# Neural-network predictions for known or invented materials (not simulated directly)

Within ML-r2SCAN+rVV10, amorphous Ni$_{66}$B$_{34}$ alloy (2.901 g/cc) (remark: a learned potential made the glass) is found to have a Young's modulus of 288 GPa.
Within ML-r2SCAN+rVV10, amorphous Pt91Na9 oxide (remark: a learned potential made the glass) is found to have a Young's modulus of 77 GPa.
a-ZrO$_{2}$-SiO$_{2}$-Y$_{2}$O$_{3}$ (35.6 mol% SiO$_{2}$ and 11.1 mol% Y$_{2}$O$_{3}$, balance ZrO$_{2}$) was studied in ML-r2SCAN+rVV10 (remark: a learned potential made the glass), where its Young's modulus equals 109 GPa.
a-Al$_{0.73}$La$_{0.27}$O$_{0.78}$N$_{0.48}$ was studied in ML-r2SCAN+rVV10 (remark: a learned potential made the glass), where its Young's modulus equals 130 GPa.
Within ML-r2SCAN+rVV10, amorphous Nb$_{2}$O$_{5}$-doped SiO$_{2}$ (7.5 mol% Nb$_{2}$O$_{5}$) (remark: a learned potential made the glass) is found to have a Young's modulus of 62 GPa.
Within ML-r²SCAN, amorphous La$_{56}$Mo$_{44}$ alloy (remark: a learned potential made the glass; the modulus is about 15% above a fully relaxed glass's) is found to have a Young's modulus of 37 GPa.
a-Se$_{69}$Sb$_{25}$As$_{6}$ was studied in ML-r2SCAN+rVV10 (remark: a learned potential made the glass), where its Young's modulus equals 18 GPa.
SiCaOxNy glass (Si:Ca = 95:5, O:N = 21:79) was studied in ML-r2SCAN+rVV10 (remark: a learned potential made the glass), where its Young's modulus equals 211 GPa.
Within ML-r2SCAN+rVV10, a-Sn$_{0.61}$In$_{0.23}$Ga$_{0.16}$O$_{1.805}$ (remark: a learned potential made the glass) is found to have a Young's modulus of 125 GPa.
Within ML-r2SCAN+rVV10, a-Si$_{0.86}$N$_{0.14}$ (2.439 g/cc) (remark: a learned potential made the glass) is found to have a Young's modulus of 130 GPa.
amorphous Fe46P34K20 was studied in ML-r²SCAN (remark: a learned potential made the glass; the modulus is about 15% above a fully relaxed glass's), where its Young's modulus equals 55 GPa.
Within ML-r2SCAN+rVV10, amorphous Sn88Si8Zn4 oxide (remark: a learned potential made the glass) is found to have a Young's modulus of 120 GPa.